ML estimates for materials that may not exist (not calculations).

With ML-DFT (r2SCAN), we obtain for Ru and Mg on each other's sites in La2Mg16Ru in R3m (charge: 0) an energy required to interchange two atoms on nearby lattice sites of 0.55 eV.

Calculations on Y5Sn3 on Si(001), with segregated Pd with ML-DFT (r2SCAN) yield an interface energy of -0.11 J m⁻².

With ML-r2SCAN+rVV10, we obtain for the (110) surface of AsOF in P21/c a surface energy σ of 0.18 J m⁻².

Calculations on Be3Nb3Ge2PdF18 in Cc with ML-r2SCAN+U+rVV10 yield a mh of 14.4 mₑ.

With ML-DFT (r2SCAN), we obtain for Ti2Fe intermetallic in Fd-3m (remark: without LO-TO splitting) an ω_max(Γ) of 314 cm-1.

With ML-hybrid DFT (HSE06), we obtain for the point defect V(O) in calcium tin oxide Ca2SnO4 in Pbam (remark: further charges may be stable) a (0/-) level relative to the valence band maximum of 4.52 eV.

Calculations on RaSiO3 in P63/mmc with ML-DFT (r2SCAN) yield a CBM effective mass of 0.39 mₑ.

Calculations on As dissolved in Co (hcp) at 700 K with ML-DFT (r2SCAN) yield a grain boundary segregation free energy of -0.49 eV.